Estimated by a model fitted to DFT

With ML-predicted HSE06, we obtain for the Sr–Al complex (SrHf–AlHf) in m-HfO₂ (remark: shallow levels aren't counted) an acceptor ionization energy (-/0) of 0.8 eV.